Estimates for ideal, clean interfaces

compound & theory & remark & work of separation [J/m²] \\
\hline
delafossite PtCoO$_{2}$(01-12)/tetragonal Bi$_{2}$O$_{2}$Te(103) interface & ML-estimated r2SCAN+rVV10 & this method failed a lab check: work of separation & 1.1 \\
I4/mcm Ir3Si(101) on P-31m CaSb2O6(11-20) & ML-estimated r2SCAN+rVV10 & this method failed a lab check: work of separation & 2.2 \\
cubic Mg$_{2}$Ge(110)/hexagonal MoTe$_{2}$(0001) interface & ML-estimated r2SCAN+rVV10 & - & 0.4 \\
hexagonal NbB$_{2}$(10-11)/tetragonal MoO$_{2}$(100) interface & ML-estimated r2SCAN+rVV10 & - & 1.3 \\
R-3c Al2O3(01-12) on R-3m Ba2PCl(0001) & ML-estimated r2SCAN+rVV10 & - & 0.6 \\
β-K$_{2}$SO$_{4}$(001)/β-ThCl$_{4}$(100) interface & ML-estimated r2SCAN+rVV10 & - & 0.2 \\
fcc Au(100)/tetragonal BiOF(001) interface & ML-estimated r2SCAN+rVV10 & this method failed a lab check: work of separation & 0.6 \\
tetragonal La$_{2}$O$_{2}$Te(103)/antifluorite Mg$_{2}$Si(110) interface & ML-estimated r2SCAN+rVV10 & - & 1.1 \\
orthorhombic Zr$_{3}$AlN(001)/orthorhombic CoB(001) interface & ML-estimated r2SCAN+rVV10 & - & 3.9 \\
Be(0001)/Sr-terminated orthorhombic perovskite-type SrHfO$_{3}$(101) stack & ML-estimated r2SCAN+rVV10 & this method failed a lab check: a work of adhesion's change between two substrates & 1.3 \\
hexagonal MnSb(10-11)/hexagonal Ti(0001) interface & ML-estimated r2SCAN+rVV10 & - & 3.5 \\
hexagonal Cr$_{2}$AlC(0001)/cubic Nb$_{3}$Pt(100) interface & ML-estimated r2SCAN+rVV10 & - & 5 \\